Ge (P63/mmc), dilute Sn solute by ML-r2SCAN meta-GGA → solution enthalpy referenced to the pure solute element 0.69 eV
Sb₂Te₃ (P2₁/m), (10-1) slab by ML-r²SCAN+rVV10 → surface energy γ 0.24 J m-2
interface of La₀.₅Y₀.₅ScO₃ with SrZr₀.₅Sn₀.₅O₃ on a (001) GdScO₃ substrate by an ML model of a dielectric-dependent hybrid with spin–orbit coupling (remark: this method failed a lab check) → conduction band discontinuity ΔEc (positive if higher in SrZr₀.₅Sn₀.₅O₃) -0.16 eV
LiHP₂O₆ (C2/c), evaluated at temperature T = 300 K by ML-r2SCAN meta-GGA → kL (no isotope scattering) 2.92 W/(m K)
Rb₃Mn₂S₄ (C2/c) by ML-r²SCAN+rVV10 → E_form -1.25 eV/atom
Ti₂U₂C₃ (C2/m), neutral carbon vacancy, carbon chemical potential at its upper limit by ML-r2SCAN meta-GGA → E_f 2.49 eV
Pb₂ZrMnO₆ (C2/m) by ML-r²SCANh → static dielectric constant κ 88
Hf₆OsPt (Pm-3), (221) slab by ML-r2SCAN meta-GGA → electron work function 3.55 eV
a-Ga₁₈Ge₅₉S₂₃ by ML-r²SCAN with HSE06's shift (remark: a learned potential made the glass; this method failed a lab check) → predicted optical gap E_opt from Tauc extrapolation 0.69 eV
interface of In₀.₆₂₅Al₀.₃₇₅As with In₀.₅Ga₀.₅As on a (110) InP substrate by ML-HSE06 with spin–orbit coupling (remark: this method failed a lab check) → conduction band discontinuity ΔEc (positive if higher in In₀.₅Ga₀.₅As) -0.37 eV
amorphous SiO2/HfO2 with an oxide layer of 75% Ca and 25% Po by ML-r2SCAN meta-GGA (remark: a learned potential made the glass; this method failed a lab check; the HfO2 is largely crystalline) → shift in threshold voltage -0.982 V
CaGeO₃ (Pnma), magnesium interstitial by an ML model of the study of a defect (r²SCAN, against HSE06's band edges) (remark: further charges may be stable) → energy of formation of the defect with the Fermi energy at the gap centre, in the growth limit that favours it 3.29 eV
amorphous 87ZnO·13ZrO₂ by ML-r²SCAN+rVV10 (remark: a learned potential made the glass) → density ρ 5.53 g cm⁻³
IrGeS (P21/c), O on S's site, in the growth that favours it most by ML-r²SCAN with HSE06 band edges (remark: further charges may be stable) → energy of defect formation with the Fermi level at the gap centre 1.82 eV
tetragonal Ba₂OTe(001)/tetragonal BaTiO₃(110) heterojunction by ML-r²SCAN+rVV10 with HSE06 band edges → valence band discontinuity ΔEv (positive if higher in Ba₂OTe) 2.36 eV
ZrTi₂Ge (P4₂/n) by ML-r2SCAN meta-GGA → bulk modulus K 122 GPa
Al₆₂Sr₁₃C₂₅ amorphous alloy by ML-r2SCAN meta-GGA (remark: a learned potential made the glass) → formation energy relative to the pure elements -0.06 eV/atom
MgScAlSe₄ (Pnma), aluminum antisite on the scandium site by ML-r²SCAN with HSE06 band edges (remark: further charges may be stable) → donor level (+1/0) above Ev 0.02 eV
MgBeSc (P6₃/mmc), (11-20) slab by ML-DFT (PBEsol) → electron work function 3.71 eV
cubic ScAl₃(100) on top of TiO₂(112) (I4₁/amd) by ML-r²SCAN+rVV10 with HSE06 band edges (remark: this method failed a lab check) → electron Schottky barrier 0.20 eV
Cmcm TiSi2(010) on C2/m CuNbO3(110) by ML-r²SCAN+rVV10 (remark: this method failed a lab check) → work of separation 2.15 J m-2
RbAg₂I₃ (P-1) by ML-r²SCAN+rVV10 → rigidity modulus 5.5 GPa
Pd₅HgP (P4/mmm) by ML-r2SCAN meta-GGA → intraband plasma frequency 4.69 eV
Cd(0001) contact to 1L-ZrSe₂ by ML-r²SCAN+rVV10 with HSE06 band edges (remark: this method failed a lab check) → electron Schottky barrier 0.21 eV
Lu₃Hf–a-ZrO₂ interface by ML-r2SCAN meta-GGA (remark: a learned potential made the glass; this method failed a lab check) → gate electrode EWF 3.59 eV
C₆H₁₄F₄N₂O₂Zr (P-1) by ML-r²SCAN+rVV10 → predicted energy band gap 5.06 eV
Li₃BN₂ (I4₁/amd), (100) slab, from the bulk band edges by ML-r2SCAN meta-GGA → ionization potential 3.93 eV
Ta₈Mn₅InSnRh₅ (C2) by ML-r2SCAN meta-GGA → predicted energy band gap 0.00 eV
Fm-3m ZrN(100) on I-43d Sc4C3(100) by ML-r²SCAN+rVV10 (remark: this method failed a lab check) → work of separation 2.14 J m-2
CaB2C2 (Cmce), Pr on Ca's site by ML-HSE06 hybrid DFT (remark: further charges may be stable; 4f levels left out) → donor level (+1/0) above Ev 1.05 eV
Ta₂CrCo₂₀B₆ (Fm-3m), (110) slab by ML-r2SCAN meta-GGA → surface energy γ 2.88 J m-2
ordered Mg₀.₅Zn₀.₅Te (P-4m2), zinc antisite on the magnesium site, under the most favorable growth conditions for the defect by ML-r²SCAN+rVV10 with HSE06 band edges (remark: further charges may be stable) → energy of defect formation with the Fermi level at the gap centre -0.04 eV